Surrogate-model predictions

wurtzite AlN, interstitial P (P_i) diffusion, q = +3; ML-HSE06; migration barrier 1.61 eV
zinc blende ZnTe, interstitial Hf (Hf_i) diffusion, q = +2; estimated r²SCAN; migration barrier 1.36 eV